## Mg4Sn5Sb in #123
ML-r2SCAN results
interband ε2 (0.5 eV): 134

## BaAu2I8 in #82
ML-r2SCAN shifted to the HSE06 gap results
onset of direct absorption at 10 per μm: 1.60 eV

## Sc6Cu3Sn6Se19 in P-3m1
ML-r2SCAN+rVV10 results
Poisson ratio: 0.299

## monoclinic Ni3Sn4(001) on a monoclinic ScTaO4(010) substrate
ML-r2SCAN+rVV10 results
interface dipole: 0.60 eV

## CsNa2P in #59
ML-r2SCAN+rVV10 shifted to the HSE06 gap results
birefringence at 589 nm: 0.39

## SrMn2O4 in #70
ML-r2SCAN results
magnon bandwidth: 50 meV

## Y2Ir3ZnSi4 in #38
ML-r2SCAN results
reflectance (450 nm): 41.7 %

## KAlU2O8 in #164
ML-r2SCAN with spin–orbit coupling results
valence spin splitting coefficient α: 0.0000 eV Å

## SrMg2P2 in #166, neutral Va_P, μ_P at the P-rich limit
ML-r2SCAN+rVV10 results
unrelaxed formation energy: 4.29 eV

## Yb4LaSi3 in #140
ML-r2SCAN results
absorption of a small sphere in water (700 to 1350 nm): 5.74 μm²/μm³

## UTiSiGe3Rh3 in #221
ML-r2SCAN results
volume: 16.3 Å³/atom

## Li2ZnTi4Pt4In4 in #111
ML-r2SCAN results
density: 10.0 g/cm³